A fitted model's guesses for real and hypothetical materials (not first-principles results).

Calculations on Cs2HgGeTe4 (Fddd) with ML-r2SCAN+rVV10 yield a shear modulus G of 5.6 GPa. Calculations on Cs3Li2Tl4Sn2Cl13 (P1, no. 1) with ML-r2SCAN+rVV10 (remark: without LO-TO splitting) yield a highest-frequency Γ mode without LO–TO splitting of 348 cm⁻¹. With ML-r2SCAN+rVV10 with HSE06 band edges, we obtain for the Pb (111)–arsenene monolayer interface (remark: this method failed a lab check) an electron Schottky barrier of 0.59 eV. With ML-r2SCAN+rVV10 with HSE06 band edges, we obtain for β-Mg2Si (111) on rhombohedral Sr2NI (0001) an Ev(Mg2Si) - Ev(Sr2NI) of 2.32 eV.